Machine-learning estimates, not calculations

Within estimated HSE06, the Mg_Hf-Si_O complex in m-HfO2 (remark: shallow levels aren't counted) is found to have a transition level above valence band (+2/0) of 3.37 eV.